In place of calculations or measurements, all entries below give a machine-learned model's estimate of what the named method would yield. Some random noise has been added.

As for the Au-on-Mo substitution as a nearest neighbour of a single Mo vacancy in single-layer MoSe2, the binding energy (cost of moving the two defects far apart, all species neutral) with ML-predicted hybrid DFT (HSE06) comes out at 1.28 eV.
If you need the binding energy (neutral pair from neutral constituents, > 0 is attractive) for a Cu–Zr defect pair ($\mathrm{Cu_{i}}$–$\mathrm{Zr_{In}}$) in InP, ML-predicted hybrid DFT (HSE06) gives about 0.9 eV.
For the complex formed by an arsenic-for-magnesium substitution and palladium in an interstitial position (As_Mg–Pdᵢ) in rock-salt MgO, the binding energy Eb (neutral defects, > 0 is attractive) at the ML-predicted hybrid DFT (HSE06) level of theory is 3.1 eV.
With ML-predicted hybrid DFT (HSE06), the binding energy (positive if they attract) (between neutral defects) for a B<sub>i</sub>-Mo<sub>i</sub> pair in anatase (O<sub>2</sub>Ti) is -0.10 eV.
The ML-predicted hybrid DFT (HSE06) data give the binding energy (positive if they attract) (between neutral defects) for P on Si's site next to interstitial Hf in HfSiO4 (I41/amd) as 1.07 eV.
Our ML-predicted hybrid DFT (HSE06) estimate of the binding energy (neutral defects, > 0 is attractive) for Ru_i-Ni_Cu in cuprite (copper(I) oxide) is about 1.3 eV.
Note that the ML-predicted hybrid DFT (HSE06) association energy for neutral pair from neutral constituents (isolated defects minus complex) for the Hf–O complex (Hf_{i}–O_{N}) in alpha-GaN is 0.3 eV.
In ML-predicted hybrid DFT (HSE06), the association energy for neutral pair from neutral constituents (> 0 is attractive) associated with a Cu interstitial defect paired with a H-for-S substitution (Cu_i–H_S) in 2H-molybdenum disulfide is about 0.81 eV.
We report the ML-predicted hybrid DFT (HSE06) complex binding energy (neutral defects, positive means attraction) for Ti_i-Co_i in baddeleyite (ZrO2) as about 0.25 eV.
Entry for a vacancy of Ga next to Re on In's site in InGaZnO4 (P2/m, an ordered alloy): ML-predicted hybrid DFT (HSE06) binding energy (positive if they attract) (between neutral defects) = about 2.82 eV.
At the ML-predicted hybrid DFT (HSE06) level, the E_bind (isolated defects minus complex) for neutral defects for Sn_La-Nb_i in hexagonal La2O3 is 2.71 eV.
If you need the pairing energy (neutral pair from neutral constituents, positive = bound) for the complex formed by a Hf-on-Cd substitution and a Cd monovacancy in zincblende CdTe, ML-predicted hybrid DFT (HSE06) gives 1.6 eV.
Within the ML-predicted hybrid DFT (HSE06) approximation, the pairwise binding energy for one Be atom in place of a host W atom and the Pt adatom on neighbouring sites in single-layer WSe2 (remark: all defects neutral) takes the value 3.5 eV.
With exchange and correlation described by ML-predicted hybrid DFT (HSE06), the binding energy (drop in energy from two distant neutral defects to one neutral pair) for a vacant S site and the Hf_Mo substitutional defect side by side in single-layer MoS2 is about 1.69 eV.
At the ML-predicted hybrid DFT (HSE06) level, the binding energy (positive if they attract) (between neutral defects) for a pair made of an interstitial aluminum atom and an oxygen substitutional on sulfur in zinc-blende ZnS is 1.7 eV.
